Properties predicted by machine learning (not simulated directly).

We ran ML-r2SCAN+rVV10 on a-Al$_2$O$_3$-Nb$_2$O$_5$-MgO (24.6 mol% MgO and 21.1 mol% Nb$_2$O$_5$, balance Al$_2$O$_3$) (remark: a learned potential made the glass) and found that its density (d) is 3.73 g cm⁻³.

When cobalt(10$\bar{1}$0)/tin disulfide monolayer is calculated with ML-r2SCAN+rVV10 with HSE06 band edges (remark: this method failed a lab check), the n-type Schottky barrier is 0.72 eV.